Sc$_5$Si$_3$ on a gallium nitride (10$\bar{1}$0) substrate by ML-DFT (r2SCAN) -> interface energy -0.20 J/m²
zirconium monosilicide on an AlGaN$_2$(0001) substrate by ML-DFT (r2SCAN) -> interface energy 0.87 J/m²